Surrogate-model predictions

Compound	Symmetry	Case	Method	Result
diamond-cubic Ge	Fd-3m	interstitial Cl next to interstitial F	ML-predicted HSE06	binding energy (positive if they attract) (between neutral defects) 1.44 eV
4H-SiC	-	B on Si's site next to Ge on C's site	ML-HSE06	binding energy (positive if they attract) (Fermi level at the conduction band's bottom) 0.94 eV
BN	F-43m	P_B substitution beside substitutional O on the N sublattice	ML-predicted HSE06	binding energy (positive if they attract) (O_N(+1) + P_B(+2) → O_N–P_B(+3)) -2.52 eV
C	Fd-3m	complex of Cu substituting for C and a vacant C site	surrogate HSE06	fixed-charge binding energy (q = +1) 7.43 eV
bixbyite In2O3	Ia-3	Ag_In substitution next to an In vacancy	surrogate HSE06	binding energy for E_F pinned at the conduction band's bottom -0.91 eV
monoclinic HfO2	-	La occupying one Hf site directly beside O occupying one Hf site	surrogate HSE06	neutral complex dissociation energy 1.78 eV
bulk 2H-MoS2	-	Ni atom at an interstitial site beside substitutional Be on the Mo sublattice	ML-estimated HSE06	pair binding energy at total charge -1 1.56 eV
zircon, ZrSiO4	-	Be_Zr-N_O complex	ML-estimated HSE06	binding energy (positive if they attract) (Be_Zr(-1) + N_O(+2) → Be_Zr–N_O(+1)) 3.98 eV